Predictions of a model fitted to DFT (not simulated directly):

AlW on top of a-ZrO2 by ML-DFT (r2SCAN) (remark: a learned potential made the glass; this method failed a lab check) → EWF 3.7 eV
amorphous La48Sb42Sc10 oxide by ML-DFT (r2SCAN) (remark: a learned potential made the glass) → predicted Eg including tail states 3.4 eV
P63/mmc Dy(0001) on P-3m1 BaMg2P2(0001) by ML-r2SCAN+rVV10 (remark: this method failed a lab check) → separation work 1.6 J m⁻²
V3Rh on top of a-Al2O3 by ML-DFT (r2SCAN) (remark: a learned potential made the glass) → work per unit area to separate the interface without relaxation 2.6 J m⁻²
BaMo4O8(PO4)2 (I-42m), interstitial hydrogen, under the most favorable growth conditions for the defect by ML-r2SCAN with HSE06 band edges (remark: further charges may be stable) → midgap formation energy 1.1 eV
FeNi11Al4 (I4/mmm) by ML-DFT (r2SCAN) → predicted bandgap 0.0 eV
a-Mg0.53Si0.47O1.015N0.303 by ML-DFT (r2SCAN) (remark: a learned potential made the glass) → formation energy -2.5 eV per atom
niobium pentoxide (100)/rhenium(10-10) junction by ML-r2SCAN+rVV10 (remark: this method failed a lab check) → separation work 2.4 J m⁻²
a-In11Se65S24 by ML-r2SCAN+rVV10 (remark: a learned potential made the glass) → Young's modulus 15 GPa
1L-SnSe2/osmium(0001) by ML-r2SCAN+rVV10 → energy per unit area to separate the interface into unrelaxed slabs 5.0 J m⁻²
a-Hf0.76Zr0.2Al0.04O1.251N0.486 by ML-r2SCAN+rVV10 (remark: a learned potential made the glass) → formation energy -3.1 eV per atom
LuAlSeO6 (C2/c) by ML-DFT (r2SCAN) → high-frequency dielectric constant ε∞ (r2SCAN) 3.7
Mg2AuAl7 (P-4m2), neutral aluminum vacancy, under aluminum-rich conditions by ML-DFT (r2SCAN) → E_f 0.2 eV
amorphous Si66Ta23Y11 oxide by ML-DFT (r2SCAN) (remark: a learned potential made the glass) → predicted Eg including tail states 4.1 eV
a-Si0.56Al0.19Ca0.16B0.09O1.074N0.418 by ML-r2SCAN+rVV10 (remark: a learned potential made the glass) → volumetric mass density 2.7 g/cm^3
β-(InxGa1−x)2O3 (x = 0.125)–β-(AlxGa1−x)2O3 (x = 0.375) heterointerface on β-Al0.75Ga1.25O3(010) by an ML model of a dielectric-dependent hybrid + spin-orbit coupling (remark: this method failed a lab check) → band offset VBM(β-In0.25Ga1.75O3) − VBM(β-Al0.75Ga1.25O3) 0.0 eV
Ca2ZnCuO4 (P-3) by ML-DFT (r2SCAN) → ε_inf 4.7
Ga7Si8AsO28 (Cmce), oxygen self-interstitial by ML-hybrid DFT (HSE06) (remark: further charges may be stable) → E(+1/0) - E_VBM 1.0 eV
amorphous Al53Ti32Si15 oxide by ML-DFT (r2SCAN) (remark: a learned potential made the glass) → formation energy -3.1 eV per atom
NaBa4B3N6 (Im-3m) by ML-DFT (r2SCAN) → rigidity modulus 32 GPa
TiV4O12 (P2_13) by ML-DFT (r2SCAN) → bulk modulus 58 GPa
Sr(IO3)2·H2O (C2/c), O migration by the vacancy mechanism, charge: -2, path: the easiest by ML-r2SCAN on a learned potential's paths → migration barrier 0.6 eV
Ge4As2Te7(0001)/cesium dichloroiodide (01-12) junction by ML-r2SCAN+rVV10 with HSE06 band edges → band offset VBM(Ge4As2Te7) − VBM(CsICl2) 2.3 eV
PaAu2Sn (I4/mmm), (101)-oriented surface by ML-DFT (r2SCAN) → work function Φ 4.4 eV